At the ML-r2SCAN level, a (201)-oriented surface of Fe₄Co₂SnSi (space group No. 115) shows a surface energy of 1.92 J/m². According to ML-r2SCAN, a (01-18)-oriented surface of Lu₂CoRu₃ (space group No. 166) has a surface energy of 2.18 J/m². According to ML-r2SCAN, a (101)-oriented surface of MnIrBr₆ (space group No. 18) has a surface energy of 0.12 J/m². According to ML-r2SCAN, a (110)-oriented surface of YTaFe₄ (space group No. 216) has a surface energy of 2.18 J/m². According to ML-r2SCAN, the (010) surface of Sc5Si6 (space group Cmmm) has a surface energy of 1.12 J/m². According to ML-r2SCAN, a (11-1)-oriented surface of PbLu₁₅W₇TcO₄₈ (space group No. 1) has a surface energy of 1.00 J/m². According to ML-r2SCAN+U+rVV10, a (20-1)-oriented surface of CoP₂O₆ (space group No. 12) has a surface energy of 0.74 J/m². At the ML-LDA level, a (112)-oriented surface of ordered MgIn₀.₅Al₀.₅ (space group No. 123) shows a surface energy of 0.78 J/m².